Within ML-r2SCAN meta-GGA, a (011)-oriented surface of Mo2YLiO8 (P2/c) (from the bulk band edges) is found to have an IP of 8.3 eV.
The (111) surface of Zn4Te3S (Pmm2) (from the bulk band edges) was studied in ML-HSE06 hybrid DFT, where its IP equals 5.6 eV.
Within ML-HSE06 hybrid DFT, a (010)-oriented surface of FeBaF5 (P21/c) (from the bulk band edges) is found to have an IP of 9.2 eV.
Within ML-HSE06 hybrid DFT, the (001) surface of Ti3Zn6Ge4BrN13 (P21) (from the bulk band edges) is found to have an IP of 7.0 eV.